These calculated values have been blurred a little, so none is exact

Within approximate HSE, a pair made of boron on the carbon site and vanadium on the silicon site in 4H-CSi (P63mc) is found to have a pairing energy for neutral pair from neutral constituents (energy released on pairing) of 1.36 eV.

Within approximate HSE, Mo on In's site next to N on O's site in bixbyite In2O3 (Ia-3) (remark: the host may rearrange around Mo_In–N_O(+4)) is found to have an E(+4/+2) - E_VBM of 0.21 eV.

Within approximate HSE, a pair made of fluorine on the oxygen site and lanthanum on the hafnium site in ordered Hf0.5Zr0.5O2 (Pc) (compositionally ordered alloy) is found to have an E(0/−1) - E_VBM of 5.31 eV.

Within approximate HSE, a pair made of nitrogen on the oxygen site and yttrium on the hafnium site in polar orthorhombic HfO2 (Pca21) is found to have a pairing energy for neutral pair from neutral constituents (energy released on pairing) of 1.49 eV.

Within approximate HSE, a pair made of beryllium on the boron site and a missing nitrogen atom in h-BN (P63/mmc) is found to have a pairing energy for (Be(B)-V(N)) (q = -2) from Be(B) (q = -1) + V(N) (q = -1) (energy released on pairing) of 0.69 eV.

A pair made of calcium on the gallium site and cadmium on the gallium site in wurtzite GaN was studied in approximate HSE, where its E(+1/0) - E_VBM equals 0.13 eV.

A pair made of beryllium on the gallium site and lithium on the gallium site in beta-Ga2O3 (C2/m) was studied in approximate HSE, where its pairing energy for E_F at the CBM (energy released on pairing) equals -0.72 eV.

Within approximate HSE, a pair made of substitutional carbon and substitutional antimony in diamond-cubic Ge is found to have a pairing energy for neutral pair from neutral constituents (energy released on pairing) of 0 eV.

S on O's site next to interstitial H in alpha-quartz SiO2 (P3221) was studied in approximate HSE, where its pairing energy for neutral pair from neutral constituents (energy released on pairing) equals 0.39 eV.

Hf on Al's site next to Zr on Al's site in wurtzite AlN (P63mc) was studied in approximate HSE, where its pairing energy for (Hf(Al)-Zr(Al)) (q = -1) from Hf(Al) (q = 0) + Zr(Al) (q = -1) (energy released on pairing) equals 0.86 eV.

Within approximate HSE, migration of the argon interstitial in zincblende TeZn (neutral charge state) is found to have a ΔE_m for 3D migration of 0.75 eV.

Within approximate HSE, an arsenic–gallium divacancy in CuAu-I ordered In0.5Ga0.5As (P-4m2) (compositionally ordered alloy) (remark: v_Ga can rearrange into a lower defect) is found to have a pairing energy for (V(As)-V(Ga)) (q = -2) from V(As) (q = +1) + V(Ga) (q = -3) (energy released on pairing) of 2.12 eV.

Within approximate HSE, migration of the gallium interstitial in rutile O2Ti (3+ charge state) is found to have an E_m along [0 0 1] of 0.29 eV.

A pair made of aluminum on the silicon site and boron on the silicon site in β-N4Si3 was studied in approximate HSE, where its pairing energy for (Al(Si)-B(Si)) (q = -2) from Al(Si) (q = -1) + B(Si) (q = -1) (energy released on pairing) equals -0.47 eV.

Within approximate HSE, a pair made of magnesium on the zirconium site and nitrogen on the oxygen site in monoclinic O2Zr (remark: Mg_Zr–N_O(+5) has rearranged away from the named sites; Mg_Zr–N_O(+5) may not be converged) is found to have an E(+5/+3) - E_VBM of 0.73 eV.

A pair made of yttrium on the aluminum site and the oxygen self-interstitial in alpha-Al2O3 (R-3c) was studied in approximate HSE, where its pairing energy for (Y(Al)-O(i)) (q = +2) from Y(Al) (q = +1) + O(i) (q = +1) (energy released on pairing) equals 0.7 eV.

Migration of the silicon interstitial in diamond-cubic C (neutral charge state, unpaired electrons: 2) was studied in approximate HSE (remark: If the spin changes on the way, to 0 unpaired electrons, the barrier in r2SCAN could be as low as 4.75 eV; If the spin changes on the way, to 0 unpaired electrons, the barrier in HSE06 could be as low as 4.83 eV, or lower if opposite spins part), where its ΔE_m for 3D migration equals 6.85 eV.

A pair made of fluorine on the oxygen site and a hydrogen interstitial in cubic O3Sc2 was studied in approximate HSE, where its pairing energy for Fermi level at the host's own trapped hole's level (energy released on pairing) equals -0.12 eV.

Within approximate r²SCAN, Mn migration by the vacancy mechanism in Al (Fm-3m) (fcc, on Al's site, paired with a vacancy of Al) is found to have a ΔE_m for 3D migration of 1.33 eV.

Within approximate HSE, a pair made of niobium on the molybdenum site and a missing sulfur atom in 2H-MoS2 is found to have an E(0/−1) - E_VBM of 0.46 eV.

Within approximate HSE, a pair made of substitutional platinum and a lithium interstitial in c-Si is found to have a pairing energy for (Pt(Si)-Li(i)) (q = +1) from Pt(Si) (q = 0) + Li(i) (q = +1) (energy released on pairing) of 0.21 eV.

Migration of the potassium interstitial in wurtzite BeO (1+ charge state) was studied in approximate r²SCAN, where its migration energy in the (0 0 1) plane equals 1.58 eV.

Within approximate HSE, a vacancy of Cu next to a vacancy of Cu in Cu2O (Pn-3m) (remark: the host may rearrange around v_Cu–v_Cu(-1)) is found to have an E(0/−1) - E_VBM of 0.53 eV.

Mg on Ti's site next to Na on Sr's site in tetragonal SrTiO3 (I4/mcm) was studied in approximate HSE (remark: sensitive to the host's soft mode; the perfect host can distort, which the reference lacks; the host may rearrange around Mg_Ti–Na_Sr(-1)), where its E(−1/−3) - E_VBM equals 0.62 eV.